None of the values below was calculated or measured; each is a machine-learned estimate of what the named method would yield. Some random noise has been added.

For ZrSiO$_{4}$(100) covered first with S at 0.38 monolayer coverage and then with Sn(100) (remark: not checked against measurements), estimated DFT-r2SCAN gives the relaxed film-substrate work of separation as 0.28 J m-2.
Estimated r2SCAN+rVV10 work of adhesion (energy per area to part the interface into relaxed surfaces, leaving the impurity where the energy is lower) for HfC(001) coated with Sn(100), with Zr impurities at 1.9e14 cm⁻² at the boundary (remark: this method has passed no lab check, and failed one on pairs that react): 1.8 J m-2.
Next is an interstitial Cl atom placed at the YZn (relaxed from COD 1541248)-on-Si(110) interface (remark: an idealized interface), where estimated DFT-r2SCAN puts the minimum segregation energy (interface minus semiconductor interior, at the most favourable site) at -4.6 eV.
Estimated DFT-r2SCAN predicts the dopant segregation energy (best interface site relative to the semiconductor interior, negative if the interface is preferred) for Ga on a host lattice site placed at the PdCu$_{3}$ (relaxed from COD 5910109)-on-Si(110) interface (remark: an idealized interface) to be -1.04 eV.
Turning to a vacant site bordered by four In in substitutional positions in diamond-cubic Ge (Fd-3m) after capturing an interstitial S atom, the estimated DFT-HSE06 incremental binding energy (separate cluster and interstitial minus the combined complex, all neutral) amounts to about 4.0 eV.
What does estimated DFT-r2SCAN give for the dopant segregation energy (positive if the dopant prefers the semiconductor interior to every interface site) of the Hf_i defect at the plane of contact between V$_{3}$Ge (relaxed from COD 1538974) and Si(111) (remark: an idealized interface)? -3.5 eV.
Property: association energy (positive if bound) for neutral defects; system: the complex formed by a vanadium interstitial defect and a lithium interstitial defect in rutile (TiO2); estimated DFT-HSE06 value: about 0.4 eV.
With exchange and correlation described by estimated DFT-HSE06, the binding energy (positive if they attract) (between neutral defects) for a defect pair of a Br dopant on a Si site and an Y dopant on a Si site (Br_Si–Y_Si) in zinc-blende Si0.5Ge0.5 (F-43m, alloy with ordered site occupancy) is 1.8 eV.
For a system consisting of the Cl–Zn complex (Cl_Si–Zn_i) in Si (silicon), the estimated DFT-HSE06 E_b (neutral pair from neutral constituents, energy cost of separating the pair) is about 2.3 eV.
